Estimated by a model fitted to DFT

## HfZrO4 (Pc), Ba_Zr-Ti_Hf pair, an ordered alloy
ML-predicted HSE06 results
association energy for Ba_Zr(-2) + Ti_Hf(-2) → Ba_Zr–Ti_Hf(-4): -0.37 eV